These calculated values have been blurred a little, so none is exact

HfZrO4 (space group Pc), Al on Hf's site next to Sr on Hf's site, an ordered alloy / approximate HSE (remark: the host may rearrange around Al_Hf–Sr_Hf(-1)) / complex binding energy for Al_{Hf}⁻¹ + Sr_{Hf}⁰ ⇌ (Al_{Hf}-Sr_{Hf})⁻¹ (positive means attraction): 1.76 eV
fluorite CaF2, lanthanum-on-calcium substitution adjacent to an yttrium-on-calcium substitution (LaCa–YCa) / approximate HSE (remark: the host may rearrange around La_Ca–Y_Ca(-1); the host may rearrange around Y_Ca(-1)) / complex binding energy for La_{Ca}⁰ + Y_{Ca}⁻¹ ⇌ (La_{Ca}-Y_{Ca})⁻¹ (positive means attraction): 1.12 eV
corundum (Al2O3), titanium-on-aluminum substitution adjacent to an yttrium-on-aluminum substitution (TiAl–YAl) / approximate HSE / complex binding energy for Ti_{Al}⁻¹ + Y_{Al}⁰ ⇌ (Ti_{Al}-Y_{Al})⁻¹ (positive means attraction): 0.27 eV
diamond (C), magnesium at a substitutional site adjacent to sulfur at a substitutional site (MgC–SC) / approximate HSE / complex binding energy for Mg_{C}⁰ + S_{C}⁺² ⇌ (Mg_{C}-S_{C})⁺² (positive means attraction): 2.07 eV
monoclinic Ga2O3, iron-on-gallium substitution adjacent to a zinc-on-gallium substitution (FeGa–ZnGa) / approximate HSE / complex binding energy for Fe_{Ga}⁺¹ + Zn_{Ga}⁺¹ ⇌ (Fe_{Ga}-Zn_{Ga})⁺² (positive means attraction): 0.13 eV
m-HfO2, carbon-on-oxygen substitution adjacent to an interstitial lithium atom (C_{O}–Li_{i}) / approximate HSE (remark: C_O–Li_i(+5) may not be converged) / complex binding energy for C_{O}⁺⁴ + Li_{i}⁺¹ ⇌ (C_{O}-Li_{i})⁺⁵ (positive means attraction): -0.52 eV
diamond cubic Si, boron at a substitutional site adjacent to an interstitial chromium atom (B_{Si}–Cr_{i}) / approximate HSE / complex binding energy for B_{Si}⁻¹ + Cr_{i}⁺¹ + h⁺ ⇌ (B_{Si}-Cr_{i})⁺¹ (positive means attraction): 0.48 eV
rhombohedral LaAlO3 (space group R-3c), Sr on La's site next to interstitial H / approximate HSE / complex binding energy for neutral defects (positive means attraction): 5.52 eV